Estimated by a model fitted to DFT

Compound, Functional, Remark, Ideal work of separation (W_sep) [J/m²]
Ta4AlC3 (0001) (P6_3/mmc) deposited on LaSF (001) (P4/nmm), ML-predicted r²SCAN+rVV10, this method failed a lab check: work of separation, 1.98
ErSb (100) (Fm-3m) deposited on TiSi2 (001) (Cmcm), ML-predicted r²SCAN+rVV10, -, 1.33
TiB2 (10-11) (P6/mmm) deposited on ZnTe (111)B (F-43m), ML-predicted r²SCAN+rVV10, this method failed a lab check: work of separation, 0.99
Ibam Ti6Ge5(010) on Fd-3m C(100), ML-predicted r²SCAN+rVV10, this method failed a lab check: work of separation, 3.65
BiOCl (001) (P4/nmm) deposited on FeAs2 (010) (Pnnm), ML-predicted r²SCAN+rVV10, -, 0.21
InGaO3 (0001) (P6_3/mmc) deposited on CdBr2 (0001) (P6_3mc) [4H polytype], ML-predicted r²SCAN+rVV10, -, 0.21
R-3m Bi(01-12) on P6322 Ni3N(10-11), ML-predicted r²SCAN+rVV10, -, 2.56
P213 PtAl(110) on P3221 SiO2(01-11), ML-predicted r²SCAN+rVV10, this method failed a lab check: work of separation, 1.95
Pm-3m PbTiO3(110) on Pna21 CdP2(100), ML-predicted r²SCAN+rVV10, -, 0.93
Na (100) (Im-3m) deposited on BaTiO3 (110) (P4mm), ML-predicted r²SCAN+rVV10, this method failed a lab check: work of separation, 0.76
BaNb4O6 (001) (P4/mmm) deposited on Ca3PN (100) (Pm-3m), ML-predicted r²SCAN+rVV10, this method failed a lab check: work of separation, 1.94
P213 RuSi(110) on P-3m1 CaZn2As2(10-11), ML-predicted r²SCAN+rVV10, -, 1.38
TbHg (111) (Pm-3m) deposited on La (0001) (P6_3/mmc), ML-predicted r²SCAN+rVV10, -, 2.11
Ru (0001) (P6_3/mmc) deposited on GdVO4 (100) (I4_1/amd), ML-predicted r²SCAN+rVV10, this method failed a lab check: work of separation, 1.2
P63/mmc Ti(10-10) on P-4m2 InGaSb2(001) [zincblende (100)], ML-predicted r²SCAN+rVV10, this method failed a lab check: work of separation, 3.34
GeS (100) (Pnma) deposited on SnSb2Te4 (0001) (R-3m), ML-predicted r²SCAN+rVV10, -, 0.32